Machine-learning estimates for real and hypothetical materials.

[ML-DFT (r2SCAN)] barium europium vanadium carbide BaEuV10C8 (R-3m, no. 166): intrinsic resistivity at 300 K = 70 uOhm cm
[ML-DFT (r2SCAN)] barium strontium magnesium germanide BaSrMg2Ge2 (P4mm, no. 99): intrinsic resistivity at 300 K = 87 uOhm cm
[ML-DFT (r2SCAN)] Ca3ErSiNiIr9 (Pm, no. 6): intrinsic resistivity at 300 K = 76 uOhm cm
[ML-DFT-PBEsol] Ga4Fe4Ir (P4/mmm): intrinsic resistivity at 300 K = 38.0 uOhm cm
[ML-DFT (r2SCAN)] Zr-Sc-Zn compound ZrSc4Zn5 (P4/mmm, no. 123): intrinsic resistivity at 300 K = 37.1 uOhm cm
[ML-DFT-PBEsol] TbCoSn2P3Au2 (Pmmm, no. 47): intrinsic resistivity at 300 K = 37.5 uOhm cm
[ML-PBEsol + SOC] V-Ag compound VAg2 (Immm, no. 71): intrinsic resistivity at 300 K = 21.6 uOhm cm
[ML-DFT-PBEsol] Ru2GeTi (Fm-3m): intrinsic resistivity at 300 K = 20.3 uOhm cm